Crystal & Theory & Remark & Work of separation [J/m²] \\
\hline
cubic Pt(111)/hexagonal InGaO3(10-12) interface & ML-r2SCAN+rVV10 & this method failed a lab check & 1.64 \\
I-42d AgInS2(101) on P63/mmc Zr2InN(0001) & ML-r2SCAN+rVV10 & this method failed a lab check & 3.31 \\
cubic NaCl(110)/orthorhombic LiB3O5(100) interface & ML-r2SCAN+rVV10 & this method failed a lab check & 0.53 \\
tetragonal Hf2Ge(101)/hexagonal MoTe2(0001) interface, coincidence cell 2 & ML-r2SCAN+rVV10 & this method failed a lab check & 0.97 \\
orthorhombic BiTi8O7(010)/rhombohedral BiI3(0001) interface & ML-r2SCAN+rVV10 & this method failed a lab check & 0.52 \\
rhombohedral Ni3C(10-14)/cubic HfW2(111) interface & ML-r2SCAN+rVV10 & this method failed a lab check & 5.84 \\
tetragonal MoO2(101)/tetragonal Zr3GeO8(001) interface & ML-r2SCAN+rVV10 & this method failed a lab check & 2.93 \\
cubic TiW(100) [bcc (100)]/tetragonal SrWO4(112) interface, coincidence cell 2 & ML-r2SCAN+rVV10 & this method failed a lab check & 1.63 \\
hexagonal MoS2(0001)/orthorhombic KO(111) interface & ML-r2SCAN+rVV10 & this method failed a lab check & 0.33 \\
cubic Ge(100)/monoclinic GdNbO4(010) interface & ML-r2SCAN+rVV10 & this method failed a lab check & 0.67 \\
orthorhombic CaZrO3(100)/orthorhombic Sc2Se3(001) interface & ML-r2SCAN+rVV10 & this method failed a lab check & 1.43 \\
cubic Sr3BiN(110)/cubic La2Hf2O7(110) interface & ML-r2SCAN+rVV10 & this method failed a lab check & 0.90 \\